Surrogate-model predictions

With ML-predicted r²SCAN+rVV10, we obtain for P42/mnm ZnF2(110) on F-43m BeS(110) a work of separation (WoS) of 1.15 J m⁻².
With ML-predicted r²SCAN+rVV10, we obtain for P-6m2 TaN(10-10) on F-43m InP(111)A (remark: this method failed a lab check: work of separation) a work of separation (WoS) of 0.55 J m⁻².
With ML-predicted r²SCAN+rVV10, we obtain for Pnma NiSi(001) on Pnma Ni3B(010) a work of separation (WoS) of 4.71 J m⁻².
With ML-predicted r²SCAN+rVV10, we obtain for Hf₅Ge₃ (101̄0) deposited on YScO₃ (001) (remark: this method failed a lab check: work of separation) a work of separation (WoS) of 2.79 J m⁻².
Calculations on KPrO₂ (101̄4) deposited on ZnGa₂S₄ (100) with ML-predicted r²SCAN+rVV10 yield a work of separation (WoS) of 0.56 J m⁻².
Calculations on Cu3Au(111) on ZrO2(110) (polar orthorhombic hafnia structure) with ML-predicted r²SCAN+rVV10 (remark: this method failed a lab check: a work of adhesion's change between two substrates) yield an interfacial cleavage energy of 1.22 J m⁻².
With ML-predicted r²SCAN+rVV10, we obtain for Cu₂CdSnS₄ (001) deposited on SrSe (100) a work of separation (WoS) of 0.49 J m⁻².
With ML-predicted r²SCAN+rVV10, we obtain for P-421c Pd4S(110) on P42/mnm TaO2(100) a work of separation (WoS) of 1.59 J m⁻².